Predictions of a model fitted to DFT for known or invented materials (not first-principles results)

Calculations on Ca(NO3)2·2H2O (P21/c) with ML-r2SCAN+U+rVV10 yield a mean electron mass of 8.1 m_e.
Calculations on CaLa2ThMg3B2N8 (P2_1) with ML-r2SCAN yield a mean electron mass of 0.95 m_e.
Calculations on Ga3FeO6 (Pna2_1) with ML-r2SCAN+rVV10 yield a mean electron mass of 17.1 m_e.
Calculations on C17H7BrMnNO4 (P-1) with ML-r2SCAN+rVV10 yield a mean electron mass of 9.3 m_e.
Calculations on Rb4Sm3CeO8 (R-3m) with ML-r2SCAN+U yield a mean electron mass of 0.68 m_e.
With ML-r2SCAN+rVV10, we obtain for K2RbNa2Li4P3 (P2_1) a mean electron mass of 0.260 m_e.
With ML-r2SCAN, we obtain for TlCuMnS2 (I-4m2) a mean electron mass of 0.55 m_e.
Calculations on Na3AlTe3 (P21/c) with ML-r2SCAN+rVV10 yield a mean electron mass of 0.81 m_e.
Calculations on RbK2SbS4 (I-42m) with ML-r2SCAN+rVV10 yield a mean electron mass of 0.84 m_e.
Calculations on La2BaO2Se2 (Cmc2_1) with ML-r2SCAN yield a mean electron mass of 0.69 m_e.
Calculations on FrAcTa2O7 (P4/mmm) with ML-r2SCAN yield a mean electron mass of 0.49 m_e.
With ML-r2SCAN, without spin-orbit coupling, over all directions, we obtain for GdCu18Sc9Ga8O36 (P-3m1) a mean electron mass of 0.65 m_e.
Calculations on C19H13IN2O2 (P21) with ML-r2SCAN+rVV10 yield a mean electron mass of 7.3 m_e.
Calculations on SrAgP (Cmcm) with ML-r2SCAN+rVV10 yield a mean electron mass of 0.32 m_e.
Calculations on CuC6N4H6 (P2_1/c) with ML-r2SCAN+rVV10 yield a mean electron mass of 12.1 m_e.
Calculations on K2Ba3Br8 (C2/m) with ML-r2SCAN+rVV10 yield a mean electron mass of 0.47 m_e.
With ML-r2SCAN+U, we obtain for Ba5Gd8Mn2Sn2O21 (Pnma) a mean electron mass of 2.54 m_e.
Calculations on Mn(OH)Br (C2/m) with ML-r2SCAN+U yield a mean electron mass of 0.38 m_e.
Calculations on Rb2HI3 (Cc) with ML-r2SCAN+rVV10 yield a mean electron mass of 0.45 m_e.
Calculations on Cs2Cu3NiF10 (C2/m) with ML-r2SCAN+U+rVV10 yield a mean electron mass of 8.5 m_e.
Calculations on CuNi2(AsO4)2 (P-1) with ML-r2SCAN yield a mean electron mass of 11.7 m_e.
With ML-r2SCAN+rVV10, without spin-orbit coupling, over all directions, we obtain for Ca2Mg3Zn4Cd3Se12 (Pm) a mean electron mass of 0.196 m_e.
Calculations on Cs7(CN)Br6 (R3) with ML-r2SCAN yield a mean electron mass of 1.50 m_e.
With ML-r2SCAN, without spin-orbit coupling, over all directions, we obtain for MgCd4InGaO8 (R3m) a mean electron mass of 0.211 m_e.